Within ML-r²SCAN+rVV10, two-layer FeBr₂ (remark: this method failed a lab check) is found to have an energy per unit area required to separate the layers of 0.214 J/m^2.
bilayer GaOI was studied in ML-r²SCAN+rVV10 (remark: this method failed a lab check), where its energy per unit area required to separate the layers equals 0.232 J/m^2.
two-layer Zr₅P₂Te₄ was studied in ML-r²SCAN+rVV10 (remark: this method failed a lab check), where its energy per unit area required to separate the layers equals 0.381 J/m^2.
Within ML-r²SCAN+rVV10, two-layer Bi₂PS₂ (remark: this method failed a lab check) is found to have an energy per unit area required to separate the layers of 0.349 J/m^2.